Machine-learning estimates for materials that may not exist (not first-principles results).

According to ML-HSE06, the CsAuP2S7 (021) surface (space group C2/c, monoclinic) (from the bulk band edges) has an electron affinity of 4.1 eV. According to ML-r2SCAN, HfMn2B4 (space group Immm, orthorhombic) has an interband imaginary permittivity ε″ at 0.5 eV of 38. According to ML-r2SCAN+rVV10 and r2SCAN, ScBe2Zn2GaSe5S2 (space group P1, triclinic) has a m*_pol (electron) of 1.2 m₀. According to ML-HSE06, Sr2MnVO6 (space group P21/m) has an estimated minimum vertical gap between the valence and conduction bands of 2.1 eV. At the ML-HSE06+D3 level, Ca2MgAs2 (space group Cmc2_1, orthorhombic) shows an estimated minimum vertical gap between the valence and conduction bands of 2.1 eV. According to ML-r2SCAN, MgGa4P4S (space group R3m, rhombohedral) has a maximum TSM electromechanical coupling k² of 0 %. According to ML-r2SCAN+rVV10 shifted to the HSE06 gap, C10H16N2O4 (space group P2_1, monoclinic) has an index of refraction at 589 nm of 1.7. According to ML-r2SCAN, Y3Pd2Au (space group P4/mmm, tetragonal) has a binding energy per atom relative to free atoms (SOC included) of 4.9 eV atom⁻¹. According to ML-r2SCAN with HSE06 band edges, Al substituting for Sn in ordered MgSn0.5Ge0.5P2 (space group I-4, tetragonal) (growth conditions giving the lowest defect formation energy) (remark: further charges may be stable) has a charge-state 0 formation energy (EF at the VB maximum) of 1.4 eV. According to ML-r2SCAN+rVV10, K3AsSe3 (space group P213) (at 300 K) has a thermal diffusivity α (lattice only) of 0.31 mm²/s. According to ML-r2SCAN, LaCa2As (space group Cmcm, orthorhombic) has an interband imaginary permittivity ε″ at 3 eV of 6.9. According to ML-r2SCAN, Ba2Al4CuAg (space group Cmcm) has a solar absorptivity of the opaque material of 45 %. At the ML-r2SCAN level, RhPtGa4 (space group P4/mmm, tetragonal) shows a modulus of elasticity of 66 GPa. According to ML-r2SCAN, Sr14MgZn3Ga7Au7 (space group P3, trigonal) has a R at λ = 450 nm of 51 %. At the ML-r2SCAN and HSE06 level, Sc2Cu2O5 (space group Pna2_1, orthorhombic) shows a largest longitudinal piezoelectric charge coefficient of 0 pC/N. According to ML-r2SCAN+rVV10 shifted to the HSE06 gap, Rb8OBr3Cl3 (space group R-3m, rhombohedral) has an index of refraction at 589 nm of 1.6. At the ML-r2SCAN level, YSc2ZnAg5Au (space group Amm2, orthorhombic) shows a second-order elastic constant C33 of 138 GPa. According to ML-r2SCAN, Sr(NO3)2 (space group Pa-3, cubic) (at a temperature of 300 K) has a phonon frequency below which 90% of the heat is carried of 134 cm^-1. According to ML-r2SCAN, La2AuZn (space group Pmma, orthorhombic) has a real part of the relative permittivity at 633 nm of -6. According to ML-r2SCAN + SOC, KRbSiSe2S (space group C2/m) has a hole-band spin splitting of 0.0 meV. According to ML-r2SCAN, LiScAs2O7 (space group P21) has a Debye temperature θD from the average phonon frequency of 794 K. According to ML-r2SCAN, NaCaPO4 (space group Cmcm) has a total integrated IR intensity of 3836 km/mol. At the ML-r2SCAN level, V6Rh7 (space group R-3m, rhombohedral) shows a widest phononic band gap of 0 cm^-1. At the ML-r2SCAN level, Pb4Te2TaAsO13 (space group P-1, triclinic) shows a calculated density of 8.2 g cm⁻³.